These calculated values have been blurred a little, so none is exact

A vacancy of Hf next to a vacancy of O in HfO2 (Pca21) was studied in approximate HSE06 hybrid DFT (remark: the host may rearrange around v_Hf–v_O(+1); the host may rearrange around v_Hf–v_O(0)), where its E(+/0) - E$_{VBM}$ equals 2 eV. Within approximate HSE06 hybrid DFT, a H interstitial paired with a Nb substitutional on Zr (H$_{\mathrm{i}}$–Nb$_{\mathrm{Zr}}$) in m-zirconia is found to have an E(2+/+) - E$_{VBM}$ of 3.84 eV.